| Crystal | Symmetry | Case | Theory | Surface energy [J/m²] |
|---|---|---|---|---|
| tetragonal Bi5YLi2O10 | P41, no. 76 | (100)-oriented surface | ML-r2SCAN+rVV10 | 0.64 |